Output of a DFT surrogate (not first-principles results).

Q: What does ML-r2SCAN meta-GGA give for a dilute Si impurity in Pd?
A: The enthalpy of solution from the pure element is -1.8 eV.

Q: What does ML-r2SCAN meta-GGA give for ZnInAlAs2S (space group Cm) (temperature: 300)?
A: The Tr(κ$_L$)/3 of the isotopically pure material at 300 K (BTE, r2SCAN functional) is 11 W m-1 K-1.

Task: estimate the ML-r²SCAN+rVV10 result for orthorhombic C$_4$H$_{11}$NO$_4$ (space group Pca2$_1$).
Answer: estimated bandgap 5.3 eV

Q: What does ML-r²SCAN+rVV10 give for trigonal NaInThI$_6$ (space group P$\bar{3}$1c)?
A: The formation energy is -1.2 eV per atom.

Task: estimate the ML-HSE06 hybrid DFT result for Ag2CdGeTe4 (space group Pmn21).
Answer: estimated bandgap 0.8 eV

Task: estimate the ML-r²SCAN+U result for Ni6TiO8 (space group Fm-3m).
Answer: formation energy -1.6 eV per atom

Task: estimate the ML-r²SCAN with HSE06 band edges result for YIn on AlP(001) (remark: this method failed a lab check).
Answer: electron injection barrier 0.3 eV

Task: estimate the ML-r²SCAN+D3 result for a-AsSbTeSe (atomic ratio As:Sb:Te:Se = 14:12:53:21) (remark: a learned potential made the glass).
Answer: estimated energy gap excluding band tails 1.0 eV